ML estimates for real and hypothetical materials.

When CO₄V (space group I4₁md, #109) (T = 300 K) is calculated with ML-r²SCAN+U, the isochoric heat capacity is 2.5 MJ/(m³ K).
We ran ML-DFT-r2SCAN on O₈TcTi₃ (space group C222, #21) (T = 300 K) and found that its isochoric heat capacity is 2.6 MJ/(m³ K).
When O₇Sb₂Sr₂ (space group Fd-3m, #227) (T = 300 K) is calculated with ML-DFT-r2SCAN, the isochoric heat capacity is 2.4 MJ/(m³ K).
When Al₄Ba₅S₇Te₄ (space group Imm2, #44) (T = 300 K) is calculated with ML-r²SCAN+rVV10, the isochoric heat capacity is 1.3 MJ/(m³ K).